Estimated by a model fitted to DFT

The nearest-neighbour pair of substitutional Fe on the Hf site and the Al-on-Hf substitution in ferroelectric orthorhombic HfO2 was studied in ML-estimated HSE06, where its binding energy associated with Al_Hf(-1) + Fe_Hf(-2) → Al_Hf–Fe_Hf(-3) equals -0.11 eV.